## orthorhombic Y2RhGa5 [Cmcm, no. 63]
ML-r²SCAN results
rms Fermi velocity: 5.0 ×10⁵ m/s

## ZnNiPdAl [F-43m]
ML-r²SCAN results
rms Fermi velocity: 8 ×10⁵ m/s

## monoclinic Pd8B2Zn [C2/m, no. 12]
ML-r²SCAN results
rms Fermi velocity: 5.8 ×10⁵ m/s

## orthorhombic Ag2OF [Imma, no. 74]
ML-r²SCAN results
rms Fermi velocity: 2.2 ×10⁵ m/s

## monoclinic ZrRh2Ir6 [C2/m, no. 12]
ML-r²SCAN results
rms Fermi velocity: 3.5 ×10⁵ m/s

## monoclinic AgInGa4 [C2/m, no. 12]
ML-r²SCAN results
rms Fermi velocity: 10 ×10⁵ m/s

## orthorhombic Y2Zn3Ge4 [Cmce, no. 64]
ML-r²SCAN results
rms Fermi velocity: 6.3 ×10⁵ m/s

## orthorhombic Ca7Ge6 [Pnma, no. 62]
ML-r²SCAN results
rms Fermi velocity: 2.1 ×10⁵ m/s

## hexagonal CaDyAl5Ga2 [P-62m, no. 189]
ML-r²SCAN results
rms Fermi velocity: 6.6 ×10⁵ m/s

## tetragonal Co2Cu3Ni4Ir6 [P4mm, no. 99]
ML-r²SCAN results
rms Fermi velocity: 3.4 ×10⁵ m/s

## orthorhombic Ce4Gd4GaFeBi [C222, no. 21]
ML-r²SCAN results
rms Fermi velocity: 1.7 ×10⁵ m/s

## triclinic Zr5TaFe3CuSn3 [P1, no. 1]
ML-r²SCAN results
rms Fermi velocity: 2.1 ×10⁵ m/s

## tetragonal Hf4FePd [P4/mcc, no. 124]
ML-r²SCAN results
rms Fermi velocity: 2.0 ×10⁵ m/s

## tetragonal Ba4NiAu3 [P4/mmm, no. 123]
ML-r²SCAN results
rms Fermi velocity: 4.8 ×10⁵ m/s

## hexagonal VMnP [P-62m, no. 189]
ML-r²SCAN results
rms Fermi velocity: 1.9 ×10⁵ m/s

## tetragonal YZr6In2Ni3Pd6 [P4, no. 75]
ML-r²SCAN results
rms Fermi velocity: 2.8 ×10⁵ m/s

## SrOs3RhB4 [I-4]
ML-r²SCAN results
rms Fermi velocity: 2.2 ×10⁵ m/s

## monoclinic ThFeNd2N4 [P21/m, no. 11]
ML-r²SCAN results
rms Fermi velocity: 2.7 ×10⁵ m/s

## CrRuNiGa [F-43m]
ML-r²SCAN results
rms Fermi velocity: 2.5 ×10⁵ m/s

## orthorhombic Zr2PdGa [Pnnm, no. 58]
ML-r²SCAN results
rms Fermi velocity: 2.9 ×10⁵ m/s

## hexagonal HfCoZn4 [P6/mmm, no. 191]
ML-r²SCAN results
rms Fermi velocity: 4.1 ×10⁵ m/s

## hexagonal Sr2Mg6Cu3 [P-62m, no. 189]
ML-r²SCAN results
rms Fermi velocity: 6.4 ×10⁵ m/s

## monoclinic Hf2Ni4Tl3La3 [C2/c, no. 15]
ML-r²SCAN results
rms Fermi velocity: 2.5 ×10⁵ m/s

## monoclinic Sc4SnSiSe2 [P2/m, no. 10]
ML-r2SCAN+rVV10 results
rms Fermi velocity: 5.2 ×10⁵ m/s

## monoclinic Sr15Al6Ga4Pd2 [Cm, no. 8]
ML-r²SCAN results
rms Fermi velocity: 1.9 ×10⁵ m/s

## monoclinic Zr4Ta5Zn5ReAu2 [Cm, no. 8]
ML-r²SCAN results
rms Fermi velocity: 2.7 ×10⁵ m/s

## La8IrIn2C [P-1]
ML-r²SCAN results
rms Fermi velocity: 2.1 ×10⁵ m/s

## Y16SnGe3Te8Se4 [P2/m]
ML-r2SCAN+rVV10 results
rms Fermi velocity: 5.6 ×10⁵ m/s

## cubic Er4Cr12Si [Im-3m, no. 229]
ML-r²SCAN results
rms Fermi velocity: 1.9 ×10⁵ m/s

## tetragonal Ta3Co2 [P4/mmm, no. 123]
ML-r²SCAN results
rms Fermi velocity: 3.9 ×10⁵ m/s

## Ti4Cu5Sn [C2/m]
ML-r²SCAN results
rms Fermi velocity: 3.0 ×10⁵ m/s

## rhombohedral Li2RhPtCu4 [R-3m, no. 166]
ML-r²SCAN results
rms Fermi velocity: 5.5 ×10⁵ m/s